{"compound": "BaCa2Br6O18", "space_group": "P-1", "method": "ML-DFT (r2SCAN)", "optical dielectric constant calculated with r2SCAN": 3.00}
{"compound": "CaMoPt2Ge2", "space_group": "Pmn21", "method": "ML-r2SCAN+rVV10", "formation energy from the elements [eV/atom]": -0.64}
{"compound": "Nb2Cr4C3", "space_group": "Amm2", "system": "(010) surface", "method": "an ML model of the study of adsorption in HSE06 (starting from r2SCAN's structures)", "E_ads of CO (HSE06) [eV]": -2.47}
{"compound": "ordered Ti1.5Zr0.5N", "space_group": "Immm", "system": "(010) face", "method": "ML-RPBE", "E_ads of OH (RPBE) [eV]": -2.26}
{"compound": "Mo3C", "space_group": "Pmmn", "method": "ML-r2SCAN, quasi-harmonic to first order", "direction-averaged linear expansion coefficient αL(300 K) computed with the r2SCAN functional [10⁻⁶/K]": 5.5}
{"compound": "Sc3FeC4/3C-SiC(001) metal-semiconductor junction", "method": "ML-DFT (r2SCAN)", "specific interface energy γi [J/m2]": 1.72}
{"compound": "ScTiSbO6", "space_group": "P21/c", "system": "O(i)", "method": "ML-r2SCAN with HSE06 band edges", "remark": "further charges may be stable", "charge-state transition level (+/0) referenced to the VBM [eV]": 1.29}
{"compound": "CaTiBi", "space_group": "P4/nmm", "method": "ML-DFT (PBEsol)", "bulk modulus B [GPa]": 56}